At the ML-r2SCAN with hybrid band edges level, the interface between GeMgO₃ and 4H-SiC (remark: a learned potential made the glass; this method failed a lab check) shows a ΔE_c (GeMgO₃ relative to 4H-SiC) of 0.06 eV.